Within ML-r2SCAN, Mg5Zn2Co2Sn3 (space group F-43m) is found to have an Im(ε) at 633 nm of 23.

LaIr2Zn9 (space group I41/amd) was studied in ML-r2SCAN, where its reflectance (λ = 450 nm) equals 54 %.

LiMn3ZnAu3 (space group P-31m) was studied in ML-r2SCAN, where its reflectance (λ = 550 nm) equals 54 %.

MgGe4Si6 (space group I-42m) was studied in ML-r2SCAN, where its stiffness matrix element C44 equals 52 GPa.